Machine-learning estimates, not calculations

Formula	Functional	Remark	Result
Cmc21 BaZnF4(010) on I-42d CuGaTe2(110)	estimated r²SCAN+rVV10	-	ideal work of separation (W_sep) 0.5 J/m2
monoclinic tricalcium tungstate (001)/orthorhombic thallium fluoride (001)	estimated r²SCAN+rVV10	-	ideal work of separation (W_sep) 1.2 J/m2
R-3c Al2O3(01-12) on P3121 BeF2(10-10)	estimated r²SCAN+rVV10	-	ideal work of separation (W_sep) 2.4 J/m2
cubic niobium monoxide (100)/cubic FeCo(110)	estimated r²SCAN+rVV10	-	ideal work of separation (W_sep) 4.2 J/m2
cubic palladium(100)/cubic strontium oxide (100)	estimated r²SCAN+rVV10	this method failed a lab check: work of separation	ideal work of separation (W_sep) 1.1 J/m2
rhombohedral rhodium trifluoride (01-12)/hexagonal lithium peroxide (0001)	estimated r²SCAN+rVV10	-	ideal work of separation (W_sep) 1.3 J/m2
cubic gadolinium antimonide (100)/cubic cesium hexafluorogermanate (111)	estimated r²SCAN+rVV10	this method failed a lab check: work of separation	ideal work of separation (W_sep) 0.6 J/m2
orthorhombic Hf3AlN(001)/trigonal Ho2O2Se(0001)	estimated r²SCAN+rVV10	this method failed a lab check: work of separation	ideal work of separation (W_sep) 2.1 J/m2
tetragonal diplatinum silicide (100)/tetragonal barium titanate (100)	estimated r²SCAN+rVV10	this method failed a lab check: work of separation	ideal work of separation (W_sep) 1.3 J/m2
Cu3Au(111) on top of TiAl-terminated Ti3AlC(111)	estimated r²SCAN+rVV10	this method has passed no lab check, and failed one on pairs that react	separation work 3.6 J/m2
cubic indium arsenide (110)/cubic strontium sulfide (100)	estimated r²SCAN+rVV10	-	ideal work of separation (W_sep) 0.5 J/m2
hexagonal ZrNi3(0001)/rhombohedral zinc metatitanate (0001)	estimated r²SCAN+rVV10	this method failed a lab check: work of separation	ideal work of separation (W_sep) 2.7 J/m2
orthorhombic chromium monoboride (010)/tetragonal KInTe2(100)	estimated r²SCAN+rVV10	this method failed a lab check: work of separation	ideal work of separation (W_sep) 1.8 J/m2
strontium(001) on top of scandium nitride (001)	estimated r²SCAN+rVV10	this method failed its lab check	separation work 0.8 J/m2
Pm-3m TbMg(110) on Fd-3m LaPt2(111)	estimated r²SCAN+rVV10	-	ideal work of separation (W_sep) 2.3 J/m2
cadmium(0001) on top of B-terminated magnesium diboride (0001)	estimated r²SCAN+rVV10	this method has passed no lab check, and failed one on pairs that react	separation work 2.1 J/m2
cubic nickel monoaluminide (110)/cubic Ti3AlC(110)	estimated r²SCAN+rVV10	-	ideal work of separation (W_sep) 3.9 J/m2
tetragonal tungsten disilicide (110)/orthorhombic Cu2CdSiSe4(010)	estimated r²SCAN+rVV10	this method failed a lab check: work of separation	ideal work of separation (W_sep) 1.2 J/m2
hexagonal aluminum diboride (0001)/tetragonal magnesium hydride (110)	estimated r²SCAN+rVV10	this method failed a lab check: work of separation	ideal work of separation (W_sep) 1 J/m2
orthorhombic strontium zirconate (001)/orthorhombic Bi2Al4O9(100)	estimated r²SCAN+rVV10	-	ideal work of separation (W_sep) 0.9 J/m2
cubic potassium fluoride (100)/orthorhombic zinc silicon nitride (010)	estimated r²SCAN+rVV10	-	ideal work of separation (W_sep) 0.8 J/m2
hexagonal Ta3AlC2(0001)/cubic scandium antimonide (100)	estimated r²SCAN+rVV10	-	ideal work of separation (W_sep) 2.8 J/m2
tetragonal CuAu(001)/hexagonal aluminum nitride (10-10)	estimated r²SCAN+rVV10	this method failed a lab check: work of separation	ideal work of separation (W_sep) 2.3 J/m2
cubic nickel disilicide (111)/hexagonal terbium(10-11)	estimated r²SCAN+rVV10	-	ideal work of separation (W_sep) 3.6 J/m2
Im-3m Li(111) on P-3m1 Ni2In3(0001)	estimated r²SCAN+rVV10	-	ideal work of separation (W_sep) 2.1 J/m2
cubic V3Sn(110)/cubic PtAl(110)	estimated r²SCAN+rVV10	-	ideal work of separation (W_sep) 5.3 J/m2
tetragonal hafnium dihydride (101)/orthorhombic barium bromide (001)	estimated r²SCAN+rVV10	this method failed a lab check: work of separation	ideal work of separation (W_sep) 0.4 J/m2
cubic MgAu(110)/cubic beryllium selenide (110)	estimated r²SCAN+rVV10	this method failed a lab check: work of separation	ideal work of separation (W_sep) 0.5 J/m2
tetragonal Ta5Ge3(110)/tetragonal molybdenum dioxide (001)	estimated r²SCAN+rVV10	-	ideal work of separation (W_sep) 3 J/m2
Fm-3m Pb(111) on P3121 BiPO4(0001)	estimated r²SCAN+rVV10	this method failed a lab check: work of separation	ideal work of separation (W_sep) 0.7 J/m2
hexagonal molybdenum phosphide (10-10)/tetragonal BaNb4O6(001)	estimated r²SCAN+rVV10	-	ideal work of separation (W_sep) 1.6 J/m2
hexagonal nickel nitride (0001)/trigonal barium zincate (0001)	estimated r²SCAN+rVV10	this method failed a lab check: work of separation	ideal work of separation (W_sep) 1 J/m2